Estimated by a model fitted to DFT

With estimated r2SCAN+rVV10, we obtain for P-62m TaN(10-10) on P-3m1 Pd3P2S8(0001) (remark: this method failed a lab check: work of separation) a W_sep of 1.7 J/m2.
With estimated r2SCAN+rVV10, we obtain for P63/mmc Ti3AlC2(0001) on P63/mmc Ru(0001) a W_sep of 5.4 J/m2.
Calculations on Ag(100) on NdNbO4(010) with estimated r2SCAN+rVV10 (remark: this method failed a lab check: work of separation) yield a W_sep of 0.6 J/m2.
Calculations on VNi3(001) on ZnAl2O4(100) with estimated r2SCAN+rVV10 (remark: this method failed a lab check: work of separation) yield a W_sep of 3 J/m2.